Machine-learning estimates for possibly hypothetical materials (not calculations).

Calculations on a (101)-oriented surface of RuIr2 (Immm) with ML-r2SCAN yield a surface energy σ of 2.71 J/m^2. Calculations on La8Mg2TiNi2Ag2 (P4/mmm) with ML-r2SCAN yield a ρ(300 K) of 113 μΩ-cm. Calculations on ordered Ta2Sn0.5Ge0.5Mo (I4/mmm) with ML-r2SCAN yield a plasma frequency of 3.52 eV. Calculations on Ba8AsP3Cl4 (P-1) with ML-r2SCAN and r2SCAN+rVV10 yield an electronic contribution to the dielectric constant of 5.16. With ML-HSE06, we obtain for a (001)-oriented surface of K3VP8N16 (P-1) (from the bulk band edges) an ionization potential of 5.07 eV. Calculations on ScAg9SF18 (I4/mmm) with ML-r2SCAN+rVV10 yield a plasma frequency of 0.54 eV. Calculations on vanadium substituting for Y in Y3Au3Bi4 (I-43d) with ML-HSE06 (remark: further charges may be stable) yield a (0/-) thermodynamic transition level above the valence band edge of 0.26 eV. Calculations on amorphous Ti-Zr-O (cation ratio Ti:Zr = 74:26) with ML-r2SCAN+rVV10 (remark: a learned potential made the glass) yield a formation energy per atom (E_form) of -3.40 eV/atom. Calculations on a ZnSe0.5Te0.5/ZnSe0.625Te0.375 heterostructure (substrate: InP(001)) with ML-HSE06 + spin-orbit coupling (remark: this method failed a lab check) yield a valence band discontinuity ΔE_v (positive if higher in ZnSe0.5Te0.5) of 0.04 eV. Calculations on TaSbSe4 (P-1) with ML-r2SCAN yield a static dielectric constant κ of 33.5. With ML-r2SCAN, we obtain for Al2Co3Si2Ru12 (P3) a modulus of elasticity in shear of 121 GPa. With ML-r2SCAN, we obtain for a (11-20)-oriented surface of GaSiCP (R3m) an ionization potential of 5.41 eV. Calculations on Ba on BAs(110) with ML-r2SCAN yield an interface energy of -1.58 J/m^2. With ML-r2SCAN, we obtain for a (100)-oriented surface of ordered Ba0.5Ca0.5HPO4 (P2_1/c) an ionization potential of 6.84 eV. With an ML model of a dielectric-dependent hybrid + spin-orbit coupling, we obtain for a β-In0.5Ga1.5O3/β-Ga2O3 heterostructure (substrate: β-Al0.25In0.5Ga1.25O3(−201)) (remark: this method failed a lab check) a conduction band discontinuity ΔE_c (positive if higher in β-Ga2O3) of -0.02 eV. With ML-r2SCAN+rVV10, we obtain for cubic NiAl(110) grown on tetragonal InGaSb2(100) [zincblende (110)] (remark: this method failed a lab check) an interfacial work of separation of 1.38 J/m^2. Calculations on a (110)-oriented surface of TiRh6Ga (P4/mmm) with an ML model of the study of adsorption in HSE06 (starting from r2SCAN's structures) yield a H adsorption energy (HSE06) of -0.80 eV. Calculations on a (10-1)-oriented surface of IrTaO5 (P2/m) with ML-r2SCAN+rVV10 yield a surface energy σ of 1.24 J/m^2. With ML-r2SCAN+rVV10 with HSE06 band edges, we obtain for R-3m GeSb2Te4(0001) on F-43m AlP(111)A a valence band discontinuity ΔE_v (positive if higher in GeSb2Te4) of 0.44 eV. With ML-r2SCAN with HSE06 band edges, we obtain for an As interstitial in BiAsSe3 (P2_1/c) (remark: further charges may be stable) a (+/0) thermodynamic transition level above the valence band edge of 1.27 eV. Calculations on tetragonal Zr5Te4(100) on top of hexagonal ZnO(10-10) with ML-r2SCAN+rVV10 with HSE06 band edges (remark: this method failed a lab check) yield an electron injection barrier of -0.21 eV. With ML-r2SCAN+rVV10 with HSE06 band edges, we obtain for the cubic PbTiO3(100)/spinel ZnRh2O4(100) heterointerface a valence band discontinuity ΔE_v (positive if higher in PbTiO3) of 0.28 eV. Calculations on orthorhombic W2C(010) grown on cubic CdSe(110) with ML-r2SCAN+rVV10 (remark: this method failed a lab check) yield an interfacial work of separation of 1.98 J/m^2. Calculations on BeHfN2 (Pnma) (at 300 kelvin) with ML-r2SCAN yield an isotopically pure lattice thermal conductivity of 14.3 W/mK.